At the ML-r2SCAN with HSE06 band edges level, lithium on the strontium site (Li_Sr) in Ga6Sr5O14 [P21/c, #14] (remark: further charges may be stable) shows an ε(0/−1) − Ev of 1.38 eV.
According to ML-hybrid DFT (HSE06), gold on the magnesium site (Au_Mg) in AlMg2AgTe4 [I-42m, #121] (remark: further charges may be stable) has an ε(0/−1) − Ev of 0.72 eV.
At the ML-r2SCAN with HSE06 band edges level, V on Sc's site in Sc2W3O12 [Pbcn] (remark: further charges may be stable) shows an ε(0/−1) − Ev of 4.67 eV.
At the ML-hybrid DFT (HSE06) level, Cd vacancy in Y2CdSe4 [Pnma] (remark: further charges may be stable) shows an ε(0/−1) − Ev of 0.53 eV.
According to ML-r2SCAN+rVV10 with HSE06 band edges, P on Se's site in CdZnSe2 [Pmn21] (remark: further charges may be stable) has an ε(0/−1) − Ev of 0.44 eV.
At the ML-hybrid DFT (HSE06) level, copper on the zinc site (Cu_Zn) in ZnS [F-43m, #216] (remark: further charges may be stable) shows an ε(0/−1) − Ev of 1.15 eV.
According to ML-hybrid DFT (HSE06), a missing cesium atom (V_Cs) in CsHF2 [I4/mcm, #140] (remark: further charges may be stable) has an ε(0/−1) − Ev of 1.66 eV.
At the ML-r2SCAN with HSE06 band edges level, gallium on the beryllium site (Ga_Be) in ordered BeGe0.5Si0.5P2 [I-4, #82] (remark: further charges may be stable) shows an ε(0/−1) − Ev of 1.94 eV.
According to ML-r2SCAN with HSE06 band edges, a missing bromine atom (V_Br) in NbIBr2Cl [Immm, #71] (remark: further charges may be stable) has an ε(0/−1) − Ev of 1.57 eV.
According to ML-hybrid DFT (HSE06), potassium on the tin site (K_Sn) in SnHf3O8 [C2/c, #15] (remark: further charges may be stable) has an ε(0/−1) − Ev of 1.08 eV.
At the ML-hybrid DFT (HSE06) level, nitrogen on the sulfur site (N_S) in ordered Cd0.25Zn0.75S [P-43m, #215] (remark: further charges may be stable) shows an ε(0/−1) − Ev of 0.49 eV.
At the ML-r2SCAN with HSE06 band edges level, Be on Si's site in Y2Be2SiO7 [P-421m] (remark: further charges may be stable) shows an ε(0/−1) − Ev of 1.62 eV.
According to ML-DD-RSH-CAM, germanium on the phosphorus site (Ge_P) in Sr3P4 [Fdd2, #43] (remark: further charges may be stable) has an ε(0/−1) − Ev of 0.84 eV.
At the ML-r2SCAN with HSE06 band edges level, fluorine on the oxygen site (F_O) in GeO2 [I-42d, #122] (remark: further charges may be stable) shows an ε(0/−1) − Ev of 4.13 eV.
According to ML-DD-RSH-CAM, iron on the magnesium site (Fe_Mg) in GaMg2PN4 [Pmn21, #31] (remark: further charges may be stable) has an ε(0/−1) − Ev of 4.70 eV.
According to ML-hybrid DFT (HSE06), O vacancy in Ti2Si3Ni5O15 [R-3] (remark: further charges may be stable) has an ε(0/−1) − Ev of 4.07 eV.